formula; symmetry; system; theory; remark; result
indium arsenide/amorphous Hf0.9La0.1O1.67N0.19 interface; -; -; ML-r2SCAN with hybrid band edges; "a learned potential made the glass; this method failed a lab check"; electron barrier 3.15 eV
glassy GeSiTe (atomic ratio Ge:Si:Te = 4:9:87); -; -; an ML model of a learned potential; -; density 5.34 g/cm³
glassy GeSbTe (atomic ratio Ge:Sb:Te = 21:28:51); -; -; ML-r2SCAN+rVV10; a learned potential made the glass; formation energy 0.05 eV/atom
P63/mmc InSe(0001) on Fm-3m ZrC(100); -; -; ML-r2SCAN+rVV10; this method failed a lab check; work of separation 0.45 J/m²
GaAs0.0625Sb0.9375/AlAs0.5Sb0.5 interface, strained to GaAs (001); -; -; ML-HSE06+SOC; this method failed a lab check; hole barrier from the first layer into the second 0.93 eV
MgTi2WN4 (magnesium titanium tungsten nitride); P6_3/mmc; neutral V_N, in the nitrogen-rich limit; ML-DFT-r2SCAN; -; formation energy 2.32 eV
strontium stannate/lanthanum scandate interface, strained to SrTiO3 (001); -; -; an ML model of a dielectric-dependent hybrid+SOC; this method failed a lab check; electron barrier from the first layer into the second 2.37 eV
Co2Si-type dinickel germanide; -; nickel–germanium anti-site defect pair, charge: 0; ML-DFT-r2SCAN; -; energy to exchange two nearby atoms 1.99 eV